Predictions of a model fitted to DFT (not simulated directly):

Ca3Sc2F12 in P4/mbm
functional: ML-r2SCAN meta-GGA
remark: without LO-TO splitting
highest-frequency Γ mode without LO–TO splitting: 562 1/cm

RuCuO3 in Imm2, (021) surface plane
functional: ML-r2SCAN meta-GGA
workfunction: 5.37 eV

Ga2Te5 in Cc
functional: ML-HSE06 with spin-orbit coupling where it matters, averaged at 300 K
avg. m_h* at the HSE06 level: 0.52 m₀

NbCa3N3 in Cmcm, N monovacancy, in the growth that favours it most
functional: ML-r2SCAN with HSE06 band edges
remark: further charges may be stable
defect formation energy with E_F halfway between the VBM and CBM: 0.78 eV

P-3m1 TiSe2(0001) on Fdd2 Au2O3(110)
functional: ML-r2SCAN+rVV10
remark: this method failed a lab check
work of separation: 1.02 J m-2

magnesium carbonate (10-14) (R-3c)/molybdenum disulfide (0001) (P63/mmc)
functional: ML-r2SCAN+rVV10 with HSE06 band edges
valence band lineup (MgCO3 measured from MoS2): -2.85 eV

NbGa11La6O28 in C2
functional: ML-r2SCAN and PBEsol+U
static relative permittivity: 19.7

Y in P63/mmc, dilute-limit Zn incorporation
functional: ML-r2SCAN meta-GGA
enthalpy of solution from the pure element: -0.21 eV

Cu2MnGeTe2Se2 in Pmn21
functional: ML-r2SCAN and PBEsol+U
electronic part of the relative permittivity (ε_el): 13.0

RuCuO4 in Cmcm, (130) surface plane
functional: ML-r2SCAN+rVV10
surface energy σ: 0.73 J m-2

a-SiO2/a-HfO2 (oxide layer: 75% B + 25% Ag)
functional: ML-r2SCAN meta-GGA
remark: a learned potential made the glass; this method failed a lab check; the HfO2 is largely crystalline
ΔV_th: -0.624 V

GaZnVO5 in P-1
functional: ML-r2SCAN meta-GGA
rigidity modulus: 44.9 GPa

MnSb2N4H8S4 in C2/c
functional: ML-r2SCAN+rVV10
rigidity modulus: 13.6 GPa

iridium deposited on gallium arsenide (100)
functional: ML-r2SCAN meta-GGA
γ_int: 1.11 J m-2

Al2ZnNaN3 in Pnc2
functional: ML-r2SCAN meta-GGA
average lattice thermal conductivity κ_L at 300 K without isotope scattering (Boltzmann transport equation, r2SCAN): 14.1 W/(m K)

CdCaSr6O8 in P63/mmc
functional: ML-r2SCAN+U
electron band mass: 0.46 m₀